Neural-network predictions for possibly hypothetical materials (not simulated directly)

[ML-r²SCAN with HSE06 band edges] Ge(110) with an InP3 overlayer (remark: this method failed a lab check): Schottky barrier to the conduction band = 0.49 eV
[ML-DFT-r2SCAN] Zr3Sn on amorphous Al2O3 with 4.5 O/nm² between them (remark: a learned potential made the glass; this method failed a lab check): effective metal work function = 3.80 eV
[ML-DFT-r2SCAN] Nb2FeB2 (P4/mbm), (201) surface: energy of oxygen adsorption with the regularized-restored SCAN (r²SCAN) functional = -2.04 eV
[ML-DFT-r2SCAN] monoclinic Pt2GeO6 (C2/m, monoclinic), (110)-oriented surface: surface energy σ = 1.26 J/m²
[ML-DFT-r2SCAN] monoclinic FeSi16C15 (Cm, monoclinic), (100)-oriented surface: surface energy σ = 2.48 J/m²
[ML-DFT-r2SCAN] Mg3(VO4)2 (Cmce): conduction-band effective mass = 8.1 m0
[ML-r²SCAN+rVV10] In(101) on Na2O(111) (antifluorite structure) (remark: this method failed a lab check): work of interfacial separation per unit area = 0.55 J/m²
[ML-DFT-r2SCAN] Sc3AgN (Pm-3m), (110) surface: r2SCAN Ead(OH) = -2.90 eV
[ML-DFT-r2SCAN] triclinic La3(BO3)S3 (P-1, triclinic), temperature: 300 K: isotopically pure lattice thermal conductivity = 2.75 W/(m K)
[ML-r²SCAN with HSE06 band edges] Ti2Ga3 on Si(111), with segregated N (remark: this method failed a lab check): Schottky barrier to the conduction band = 0.40 eV
[ML-DFT-r2SCAN] HfTiN2 (R-3m): shear modulus = 180 GPa
[ML-DFT-HSE06] tetragonal TlGaCl4 (P-421c, tetragonal): predicted VBM–CBM gap = 5.37 eV
[ML-DFT-PBEsol] monoclinic La2Al3O8 (C2/m, monoclinic), neutral O vacancy defect (Vac_{O}), under oxygen-rich conditions: energy of formation = -0.40 eV
[ML-DFT-r2SCAN] orthorhombic Sc3CrC3 (Cmcm, orthorhombic): shear modulus = 86 GPa
[an ML model of the study of adsorption in HSE06+D4 (starting from r²SCAN's structures)] trigonal Ho2Te2Pb (P3, trigonal), (10-10)-oriented surface: ΔE_N* (HSE06+D4) = -0.98 eV
[ML-HSE06 + SOC] ZnTe0.5625Se0.4375/In0.9375Ga0.0625As0.25P0.75 heterojunction, pseudomorphic on InAs(001) (remark: this method failed a lab check): CBM of In0.9375Ga0.0625As0.25P0.75 relative to ZnSe0.4375Te0.5625 = -0.77 eV